Rough figures, taken from calculations and perturbed at random.

Within the approximate DFT (r2SCAN) approximation, the 3D migration barrier for Mo migration by the vacancy mechanism in Ru (P63/mmc, hcp, on Ru's site, paired with a vacancy of Ru) takes the value 2.7 eV.
The approximate hybrid DFT (HSE06) result for the E_bind for Fermi level in the middle of the gap (energy released on pairing) of As on Si's site next to a vacancy of Si in alpha-quartz SiO2 (P3221) (remark: As_Si–v_Si(-1) has rearranged away from the named sites; the host may rearrange around As_Si–v_Si(-1)) is 2.73 eV.
With the approximate DFT (r2SCAN) functional, the partition energy E_part (in In0.5Ga0.5As − in InP) for Cd substituting for Ga or In at the In0.5Ga0.5As/InP(001) interface (1.43 x 10^14 cm^-2) works out to about -0.36 eV.
According to approximate hybrid DFT (HSE06), the E_bind for neutral defects (energy released on pairing) for C on Si's site next to a vacancy of N in beta-Si3N4 (P63/m) (remark: C_Si–v_N can rearrange into a lower defect) equals about 2.2 eV.
The approximate DFT (r2SCAN) prediction for the E_mig along [1 -1 0] of Va_{Ge}-mediated In_{Ge} diffusion in rutile germanium dioxide (charge state -5) (remark: The guest and the vacancy have formal charges of one sign, so they may repel, and be kept together only by the definition) is 2.56 eV.
Our approximate r2SCAN with hybrid band edges estimate of the conduction band offset (barrier for electrons) for the InP/a-Al0.6Si0.4O1.03N0.44 interface (remark: a learned potential made the glass; this method failed its lab check) is about 2.41 eV.
Modelling Si on Ga's site next to a vacancy of P in zinc-blende GaP (F-43m) (remark: Si_Ga–v_P can rearrange into a lower defect) with approximate hybrid DFT (HSE06), one finds that the transition level (0/+2) above Ev is 0.85 eV.
Approximate HSE06 + SOC puts the ΔSBH for electrons for P for Ge in plane 2 (site 2, with 4 Ge as neighbours) at a contact of amorphous Ti0.50Ge0.50 on Ge, sample 1 at -0.30 eV.
Approximate HSE06 + SOC band offset VBM(Al0.1875Ga0.8125N) − VBM(In0.1875Al0.5625Ga0.25N) for the AlxGa1−xN (x = 0.1875)/In0.1875Al0.5625Ga0.25N heterojunction, (0001) orientation, at the in-plane lattice constant of GaN (remark: this method failed a lab check: barrier for holes): about 0.13 eV.
Evaluating the highest TS energy among impurity hops for Zn migration by the vacancy mechanism in CoSi2 (Fm-3m, fluorite-type, on Co's site, paired with a vacancy of Co) with approximate DFT (r2SCAN) gives about 2.3 eV.
System: CuZn(110) on a C49-type TiSi2(010) substrate; functional: approximate r2SCAN+rVV10; ideal work of separation (W_sep): 2.6 J/m².
